Estimates from a network trained on simulations for real and hypothetical materials (not simulated directly):

* hexagonal N3 Rh1 Sr3 (space group P63/m): ML-DFT (r2SCAN) plasma frequency along the direction where it is highest 2.39 eV
* tetragonal nickel orthotitanate (space group P4122): ML-r²SCAN and PBEsol+U maximum longitudinal piezoelectric modulus e 0.01 C m⁻²
* Pt4AuMg (space group P21/m): ML-DFT (r2SCAN) formation energy per atom including spin-orbit coupling -0.35 eV/atom
* hexagonal Al7 Au16 Ba1 La7 Sn1 (space group P63/mmc): ML-DFT (r2SCAN) imaginary part of the dielectric constant at a wavelength of 633 nm 17.1